# Surrogate-model predictions for known or invented materials (not calculations)

ML-r²SCAN run on tetragonal Ba3Zr10Zn5Ni4Pd2 in I4/mmm, no. 139 finished: shear modulus = 25.6 GPa
ML-r²SCAN run on rhombohedral BiCaGaS4 in R3, no. 146 finished: shear modulus = 16.6 GPa
ML-r²SCAN run on cubic Pt7Si in Fm-3m, no. 225 finished: shear modulus = 48.5 GPa
ML-r²SCAN run on Sc4Au4C3 in R-3m finished: shear modulus = 55 GPa
ML-r²SCAN run on monoclinic CaMg3As2 in C2/m, no. 12 finished: shear modulus = 26.5 GPa
ML-r²SCAN run on Na5Ag3Pb2S8 in C2/c finished: shear modulus = 12.5 GPa
ML-r²SCAN run on tetragonal ZrAgIn5 in P4/mmm, no. 123 finished: shear modulus = 17.6 GPa
ML-r²SCAN run on monoclinic Ca2Mg2Ge2N in C2/m, no. 12 finished: shear modulus = 41.1 GPa